Estimated by a model fitted to DFT

ML-HSE06 gives a Se<sub>O</sub>-Cu<sub>i</sub> pair in m-HfO<sub>2</sub> (remark: shallow levels aren't counted) a (4+/6+) thermodynamic transition level above the valence band edge of 0.73 eV.